Compound & Space group & Method & Bulk modulus B [GPa] \\
\hline
Sr$_{2}$W$_{2}$Bi$_{3}$ & C2/m & ML-r2SCAN+rVV10 & 48 \\
YbAg$_{2}$Si$_{2}$ & I4/mmm & ML-DFT (r2SCAN) & 93 \\
BaHfAg$_{4}$ & Pmma & ML-DFT (r2SCAN) & 56 \\
Be13Si3B6Pd2 & P-4m2 & ML-DFT (r2SCAN) & 163 \\